# Estimates from a network trained on simulations for real and hypothetical materials (not first-principles results)

* monolayer α-In2Se3 (octahedral In down) on Ti2CCl2: ML-r²SCAN+rVV10 with HSE06 band edges (remark: this method failed a lab check) electron barrier -0.15 eV
* Al2BiP (I-42d, no. 122), H(i): an ML model of the study of a defect (r²SCAN+rVV10, against HSE06's band edges) (remark: further charges may be stable) defect's formation energy in mid-gap, under the growth that favours it 1.52 eV
* B2O6SrZr (P63/m, no. 176): ML-r²SCAN estimated band gap 5.21 eV
* ordered InSb0.5As0.5 (106) (I-42d, no. 122), from the bulk band edges: ML-r²SCAN+rVV10 ionization potential 4.85 eV
* F6H6HfO2 (C2/c, no. 15): ML-r²SCAN and r²SCAN+rVV10 electronic permittivity 2.23
* InFeCuRu (R-3): ML-r²SCAN formation energy 0.07 eV/atom
* Li6InGaF12 (C2/m): ML-r²SCAN electron effective mass 0.82 m_e
* SiO2(001) [P41212] with a TiAl3(001) [I4/mmm] overlayer: ML-r²SCAN+rVV10 with HSE06 band edges (remark: this method failed a lab check) electron barrier 2.79 eV
* Ru2Ge3 (Pbcn), As on Ge's site, in the growth that favours it most: ML-r²SCAN with HSE06 band edges (remark: further charges may be stable) formation energy with Fermi level in mid gap 0.47 eV
* Ga2Li3Sn (101) (I41/a, no. 88): ML-r²SCAN+rVV10 work function 3.46 eV
* β-Ga2O3/β-(InxGa1−x)2O3 (x = 0.25) interface grown on β-Ga2O3(−201): an ML model of a dielectric-dependent hybrid + SOC (remark: this method failed a lab check) electron barrier from the first layer into the second -0.17 eV
* amorphous Pt48Hf43Y9 oxide: ML-r²SCAN+rVV10 (remark: a learned potential made the glass) density 8.52 g/cm³